Formula & Method & Remark & WF_eff [eV] \\
\hline
Re3Os on amorphous SiO2 & ML-DFT (r2SCAN) & a learned potential made the glass; this method failed a lab check & 4.36 \\
IrTc on amorphous ZrO2 & ML-DFT (r2SCAN) & a learned potential made the glass; this method failed a lab check & 4.51 \\
Be3Ir on amorphous HfO2 & ML-DFT (r2SCAN) & a learned potential made the glass; this method failed a lab check & 3.59 \\
crystalline W3TiN4 on amorphous SiO2 & ML-DFT (r2SCAN) & a learned potential made the glass; this method failed a lab check & 4.87 \\